# Estimates from a network trained on simulations for materials that may not exist

Formula & Symmetry & System & Theory & Remark & Result \\
\hline
BaMnZnS2O4 & P-1 & at 300 K & ML-r²SCAN & - & lattice thermal conductivity κ$_{pure}$ of isotopically pure material 1.38 W/(m·K) \\
BaEu$_{2}$MgO$_{5}$ & Pnma, no. 62 & - & ML-r²SCAN & - & shear modulus 62 GPa \\
BaHf0.5Ti0.5O3/BaGeO3 on Ba0.5Pb0.5Hf0.5Ti0.5O3(001) & - & - & an ML model of a dielectric-dependent hybrid + spin-orbit coupling & this method failed a lab check & valence band step from BaGeO$_{3}$ to BaHf$_{0.5}$Ti$_{0.5}$O$_{3}$ -0.28 eV \\
K2NiMn2O6 & C2/m & - & ML-r²SCAN+U & - & hole effective mass m$_{h}$* 6.6 m_0 \\
Mg$_{3}$TeSe$_{2}$ & P$\bar{3}$m1, no. 164 & - & ML-r²SCAN+rVV10 & - & m$_{e}$* 0.29 m_0 \\
a-Si$_{0.84}$Mg$_{0.09}$La$_{0.07}$O$_{x}$N$_{y}$ (N/(N+O) = 0.26) & - & - & ML-r²SCAN & a learned potential made the glass & predicted electronic band gap taking tail states into account 3.48 eV \\
lanthanum gallate/Sr$_{0.5}$Ba$_{0.5}$TiO$_{3}$ heterojunction grown on SrZr$_{0.25}$Ti$_{0.75}$O$_{3}$(001) & - & - & an ML model of a dielectric-dependent hybrid + spin-orbit coupling & this method failed a lab check & conduction band step from LaGaO$_{3}$ to Ba$_{0.5}$Sr$_{0.5}$TiO$_{3}$ -2.02 eV \\
PtInSO$_{6}$ & P4$_{2}$nm, no. 102 & - & ML-HSE & - & predicted band gap 1.11 eV \\
ruthenium (0001) deposited on rutile-type tin dioxide (110) & - & - & ML-r²SCAN+rVV10 & this method failed a lab check & interfacial work of separation 2.02 J/m² \\
Sc$_{5}$Fe$_{2}$In$_{4}$ & Pbam, no. 55 & - & ML-r²SCAN & - & unscreened plasma frequency 2.69 eV \\
Cmcm Sr2Ta2O7(010) on P4/nmm SrTiN2(001) & - & - & ML-r²SCAN+rVV10 with HSE06 band edges & - & valence band step from SrTiN$_{2}$ to Sr$_{2}$Ta$_{2}$O$_{7}$ -3.63 eV \\
C$_{6}$ON$_{2}$Se$_{4}$F & Cmc2$_{1}$, no. 36 & - & ML-r²SCAN+rVV10 & - & unscreened plasma frequency 1.21 eV \\
Be$_{5}$Au deposited on aluminum nitride (0001) & - & - & ML-r²SCAN & - & interfacial energy 1.36 J/m² \\
Cr$_{2}$SiI$_{2}$ & R$\bar{3}$m, no. 166 & - & ML-r²SCAN & - & shear modulus 13.7 GPa \\
Ba$_{2}$Lu$_{2}$Se$_{5}$ & Cmc2$_{1}$, no. 36 & - & ML-r²SCAN & - & electronic contribution to the dielectric constant from r2SCAN 5.90 \\
ordered In$_{0.75}$Al$_{0.25}$P & P$\bar{4}$3m, no. 215 & - & ML-r²SCAN & without LO-TO splitting & top zone-centre optical mode 396 1/cm \\
Ca$_{2}$Ag$_{5}$Cu$_{4}$ & Immm, no. 71 & - & ML-r²SCAN & - & unscreened plasma frequency 5.27 eV \\
a-S$_{17}$Sb$_{15}$Se$_{43}$Si$_{25}$ & - & - & ML-r²SCAN+D3 & a learned potential made the glass & formation energy E$_{f}$ -0.37 eV per atom \\
amorphous Fe44In35Bi13Ti8 oxide & - & - & ML-r²SCAN with HSE06's shift & a learned potential made the glass; this method failed a lab check & predicted Tauc gap 3.44 eV \\
Cu$_{2}$Ir$_{3}$Pt$_{3}$(0001) surface & P$\bar{3}$m1, no. 164 & - & ML-RPBE & - & RPBE E$_{ad}$(OH) 1.07 eV \\
In$_{3}$Sn$_{2}$GeTe$_{6}$ & C2/m, no. 12 & - & ML-r²SCAN+rVV10 & - & predicted band gap 0.00 eV \\
KTaS$_{3}$ & Cmcm, no. 63 & K$_\text{Ta}$ defect & ML-HSE & further charges may be stable & (-/0) acceptor level above the valence band 0.32 eV \\
Ca$_{3}$GaN$_{3}$ & P6$_{3}$/m, no. 176 & - & ML-r²SCAN & - & ε(0) 13.6 \\
RaAs$_{2}$ & Pc, no. 7 & - & ML-r²SCAN+rVV10 & - & m$_{e}$* 0.48 m_0 \\
ordered W$_{0.5}$Mo$_{0.5}$O$_{3}$ & Amm2, no. 38 & Cl$_\text{O}$ defect & an ML model of the study of a defect (r²SCAN, against HSE06's band edges) & further charges may be stable & defect formation enthalpy at mid-gap E$_{F}$ under the growth conditions most favourable to the defect 0.46 eV \\
Y2ZrGaN & P4/mmm & - & ML-r²SCAN & - & unscreened plasma frequency 3.68 eV \\
SrTe4Pd2 & P42/mnm & - & ML-r²SCAN+rVV10 & - & bulk modulus K 56 GPa \\
O$_{24}$H$_{20}$BRb & I$\bar{4}$2m, no. 121 & - & ML-r²SCAN and r²SCAN+rVV10 & - & ε(0) 4.71 \\
Mn5GaS8 & F-43m & - & ML-r²SCAN & - & predicted band gap 0.00 eV \\
a-Si$_{0.49}$Ba$_{0.44}$Zr$_{0.07}$O$_{1.56}$ & - & - & ML-r²SCAN with HSE06's shift & a learned potential made the glass; this method failed a lab check & predicted Tauc gap 5.80 eV \\
CsCuZrS3 & Cmcm & (100) surface, from the bulk band edges & ML-HSE & - & ionization potential 4.06 eV \\
TiO2 & Pbcn & Sb on Ti's site & ML-HSE & further charges may be stable & (0/+) donor level above the valence band 3.77 eV \\